# A fitted model's guesses for real and hypothetical materials (not calculations)

- orthorhombic Na4Ir2Br9Cl3 (Pmmm, No. 47): ML-r2SCAN distance to the next valence band of its spin 0.01 eV